Rough figures, taken from calculations and perturbed at random

| crystal | space group | case | method | remark | result |
|---|---|---|---|---|---|
| ordered zinc blende In$_{0.5}$Ga$_{0.5}$As | - | F diffusing interstitially, charge state -1 | approximate HSE06 | The lowest form's or the saddle's largest moves, in the smaller cell and then in HSE06, add up to over 0.8 Å, so HSE06's value is less sure | E$_{mig}$ within the (0 0 1) plane 0.26 eV |
| zinc blende GaAs | - | Li-Cu pair ($\mathrm{Li_{i}}$–$\mathrm{Cu_{Ga}}$) | approximate HSE06 | - | pair binding energy for E$_F$ at the VBM (energy cost of separating the pair) 0.04 eV |
| Al2O3 | C2/m | Fe migration by the vacancy mechanism, θ-phase, on Al's site, paired with a vacancy of Al, charge -3, unpaired electrons: 5 | approximate HSE06 | - | migration barrier height along [0 1 0] 2.48 eV |
| rutile SnO$_2$ | - | N-Al pair ($\mathrm{N_{O}}$–$\mathrm{Al_{Sn}}$) | approximate HSE06 | N_O(+5) can rearrange into a lower defect; N_O(+5) may not be converged; the host may rearrange around N_O(+5) | pair binding energy for E$_F$ at the VBM (energy cost of separating the pair) 3.68 eV |
| zinc blende AlAs | - | vacancy-C pair ($\mathrm{V_{Al}}$–$\mathrm{C_{As}}$) | approximate HSE06 | C_As–v_Al can rearrange into a lower defect; v_Al can rearrange into a lower defect | pair binding energy for ($\mathrm{C_{As}}$-$\mathrm{V_{Al}}$)[2−] formed from $\mathrm{C_{As}}$[−] + $\mathrm{V_{Al}}$[−] (energy cost of separating the pair) -0.74 eV |
| C | Fd-3m | As migration by the interstitial mechanism, diamond-cubic, charge -1 | approximate HSE06 | The program warned of excitonic_instability at the lowest form or on the highest hop, so an electronic state may not be the lowest; At the highest saddle the closed shell isn't the lowest electronic state; If the spin changes on the way, to 2 unpaired electrons, the barrier in r2SCAN could be as low as 7.31 eV; If the spin changes on the way, to 2 unpaired electrons, the barrier in HSE06 could be as low as 7.57 eV | three-dimensional migration energy 8.1 eV |
| diamond cubic Si | Fd-3m | Au on Si's site next to interstitial Mn | approximate HSE06 | - | pair binding energy for ($\mathrm{Au_{Si}}$-$\mathrm{Mn_{i}}$)[−] formed from $\mathrm{Au_{Si}}$[−] + $\mathrm{Mn_{i}}$[0] (energy cost of separating the pair) 1.6 eV |
| monoclinic InGaZnO$_4$ | P2/m, monoclinic | vacancy-Al pair ($\mathrm{V_{Ga}}$–$\mathrm{Al_{Ga}}$), ordered alloy structure | approximate HSE06 | Al_Ga–v_Ga can rearrange into a lower defect; v_Ga can rearrange into a lower defect | pair binding energy for ($\mathrm{Al_{Ga}}$-$\mathrm{V_{Ga}}$)[3−] formed from $\mathrm{Al_{Ga}}$[0] + $\mathrm{V_{Ga}}$[3−] (energy cost of separating the pair) -0.2 eV |
| antiferrodistortive SrTiO$_3$ | - | Na-Na pair ($\mathrm{Na_{Sr}}$–$\mathrm{Na_{Sr}}$) | approximate HSE06 | sensitive to the host's soft mode; the perfect host can distort, which the reference lacks; the host may rearrange around Na_Sr–Na_Sr(0) | (2−/0) thermodynamic transition level above the valence band edge 0.31 eV |
| cubic BN | F$\bar{4}$3m, cubic | substitutional C on the B site ($\mathrm{C_{B}}$) | approximate HSE06 | - | (−/+) thermodynamic transition level above the valence band edge 5 eV |
| zincite (ZnO) | - | Cu-Cl pair ($\mathrm{Cu_{Zn}}$–$\mathrm{Cl_{O}}$) | approximate HSE06 | - | pair binding energy for ($\mathrm{Cl_{O}}$-$\mathrm{Cu_{Zn}}$)[+] formed from $\mathrm{Cl_{O}}$[+] + $\mathrm{Cu_{Zn}}$[0] (energy cost of separating the pair) -0.05 eV |
| monoclinic ZrO$_2$ | P2$_1$/c, monoclinic | F-Si pair ($\mathrm{F_{i}}$–$\mathrm{Si_{Zr}}$) | approximate HSE06 | Si_Zr–F_i(+1) can rearrange into a lower defect; Si_Zr–F_i can rearrange into a lower defect; the host may rearrange around Si_Zr–F_i(+1); the host may rearrange around F_i(0); F_i can rearrange into a lower defect | pair binding energy for ($\mathrm{Si_{Zr}}$-$\mathrm{F_{i}}$)[+] formed from $\mathrm{Si_{Zr}}$[+] + $\mathrm{F_{i}}$[0] (energy cost of separating the pair) 0.63 eV |
| zinc blende GaP | - | Ta diffusing interstitially, charge state 0, unpaired electrons: 1 | approximate r2SCAN | The search reached its limit of time before it had tried every likely hop, so a lower path is likelier than usual; If the spin changes on the way, to 3 unpaired electrons, the barrier in r2SCAN could be as low as 1.66 eV; If the spin changes on the way, to 3 unpaired electrons, the barrier in HSE06 could be as low as 1.70 eV | three-dimensional migration energy 2.25 eV |
| zinc-blende CdTe | F-43m | Cd vacancy | approximate HSE06 | - | (2−/0) thermodynamic transition level above the valence band edge 0.12 eV |
| zinc blende ZnSe | - | Cl-Al pair ($\mathrm{Cl_{Se}}$–$\mathrm{Al_{Zn}}$) | approximate HSE06 | the host may rearrange around Al_Zn–Cl_Se(0) | pair binding energy for E$_F$ at the CBM (energy cost of separating the pair) 0.21 eV |
| MgO | Fm-3m | Na on Mg's site next to Na on Mg's site | approximate HSE06 | - | pair binding energy for E$_F$ at the VBM (energy cost of separating the pair) 0.44 eV |
| α-quartz SiO$_2$ | P3$_2$21, trigonal | Sn-C pair ($\mathrm{Sn_{Si}}$–$\mathrm{C_{O}}$) | approximate HSE06 | C_O–Sn_Si(+3) may not be converged | pair binding energy for E$_F$ at the VBM (energy cost of separating the pair) 2.53 eV |
| diamond-cubic Ge | - | Mg diffusing interstitially, charge state +2 | approximate r2SCAN | - | three-dimensional migration energy 0.77 eV |
| alpha-GaN | - | H-vacancy pair ($\mathrm{H_{i}}$–$\mathrm{V_{Ga}}$) | approximate HSE06 | - | (−/0) thermodynamic transition level above the valence band edge 1.5 eV |
| monoclinic HfO$_2$ | P2$_1$/c, monoclinic | W-Si pair ($\mathrm{W_{Hf}}$–$\mathrm{Si_{Hf}}$) | approximate HSE06 | some electrons of Si_Hf–W_Hf(-3) may be the host's own | (3−/2−) thermodynamic transition level above the valence band edge 5.27 eV |
| hexagonal La2O3 | P-3m1 | Al on La's site next to interstitial O | approximate HSE06 | - | pair binding energy for neutral pair from neutral constituents (energy cost of separating the pair) -0.02 eV |
| cubic BAs | - | C-C pair ($\mathrm{C_{As}}$–$\mathrm{C_{As}}$) | approximate HSE06 | - | pair binding energy for E$_F$ at midgap (energy cost of separating the pair) -0.57 eV |
| α-quartz GeO$_2$ | - | Si-N pair ($\mathrm{Si_{Ge}}$–$\mathrm{N_{O}}$) | approximate HSE06 | - | (−/0) thermodynamic transition level above the valence band edge 3.16 eV |
| 4H-SiC | P6$_3$mc, hexagonal | Si-C pair ($\mathrm{Si_{C}}$–$\mathrm{C_{Si}}$) | approximate HSE06 | - | pair binding energy for E$_F$ at midgap (energy cost of separating the pair) 2.79 eV |